These calculated values have been blurred a little, so none is exact.

For reference, the approximate HSE06 energy with respect to the main interfacial site when replacing Si in the silicon interior for a substitutional S impurity (Ge or Si site) at the Si₀.₅Ge₀.₅-on-Si(111) interface (1.95×10¹⁴ per cm²) (remark: the alloy is an ordered stand-in) is 0.06 eV.
The minimum energy found with respect to the nearest pair for charge -4 and defect–defect distance 4.05 Å for a defect pair of calcium on the zirconium site and carbon on the oxygen site (CaZr–CO) in m-ZrO₂, according to approximate r²SCAN, is about -0.51 eV.
If approximate HSE06 is used for a defect pair of boron on the magnesium site and aluminum on the magnesium site (BMg–AlMg) in rock-salt MgO (remark: Al_Mg–B_Mg can rearrange into a lower defect), the resulting association energy (neutral pair from neutral constituents, energy cost of separating the pair) is about 0.9 eV.
Checked the approximate HSE06 + spin-orbit coupling E_seg relative to the bulk for P_Si at the a-Ni₀.₅₀(Si,Ge)0.50/Si₀.₅Ge₀.₅ interface (sample 3, plane 4, site 1, coordinated by 4 Si) and got about -0.29 eV.
The approximate r2SCAN+rVV10 with HSE06 band edges number for the electron barrier height of P4₁2₁2 SiO₂(101) with a Fm3̄m Ir(111) overlayer (remark: this method failed a lab check: a barrier's change between two metals on one substrate) is 3.81 eV.
With exchange and correlation described by approximate HSE06, the (3+/2+) defect level above the top of the valence band for a defect pair of an oxygen vacancy and scandium on the magnesium site (VO–ScMg) in MgO (Fm3̄m) is 1.98 eV.
Q: What is the approximate r2SCAN (Ansatz, relaxing) GB segregation energy E_seg per defect for the Si-decorated Σ3(112) GB in Cu (interstitial position 1)? A: 0.07 eV.
The approximate HSE06 + spin-orbit coupling result for the electron barrier height shift of wide sample 3 of the a-Ti₀.₅₀(Si,Ge)0.50/Si₀.₅Ge₀.₅ contact stack with P in place of Si in the film (site 19, coordination shell of 7 Ti, 1 Ge and 1 Si) is about 0.00 eV.
